Surrogate-model predictions (not calculations):

compound & symmetry & system & theory & remark & result \\
\hline
amorphous LaGaSb alloy (atomic ratio La:Ga:Sb = 58:26:16) & - & - & ML-r²SCAN & a learned potential made the glass & static k value 22.1 \\
amorphous Zn35In23Si22Sn20 oxide & - & - & ML-r²SCAN & a learned potential made the glass & static k value 12.0 \\
P4/mbm Ta3B2(111) on Ia-3 Mg3P2(110) & - & - & ML-r²SCAN+rVV10 with HSE06 band edges & this method failed a lab check & n-type barrier height 0.26 eV \\
amorphous Sr46Si25Hf21Al8 oxide & - & - & ML-r²SCAN+rVV10 & a learned potential made the glass & material density 4.90 g/cm³ \\
Rb4Si4PbSe12 & P-1 & - & ML-r²SCAN+rVV10, without spin-orbit coupling, over all directions & - & electron effective mass 1.50 m₀ \\
Ba2GaCu3O6F & Pmmm & - & ML-r²SCAN & - & estimated E$_g$ 0.23 eV \\
orthorhombic Ga$_2$Cr$_5$Sr & Immm, No. 71 & (100) surface & ML-r²SCAN & - & WF 3.70 eV \\
a-SiAsSe (atomic ratio Si:As:Se = 73:5:22) & - & - & ML-r²SCAN+rVV10 & a learned potential made the glass & material density 3.22 g/cm³ \\
ZrSe3 & P21/m & Sb on Se's site & ML-HSE06 & further charges may be stable & trap level E$_t$ − E$_v$ (0/-) 0.73 eV \\
triclinic RhNi$_2$NbMgF$_{14}$ & P1, No. 1 & - & ML-HSE06 & - & high-frequency relative permittivity 2.43 \\
hexagonal PbAl$_5$La$_5$ & P-6m2, No. 187 & - & ML-r²SCAN & - & room-temperature resistivity 117 micro-ohm cm \\
titanium nitride (001) on top of YLF(112) & - & - & ML-r²SCAN+rVV10 with HSE06 band edges & - & n-type barrier height 2.67 eV \\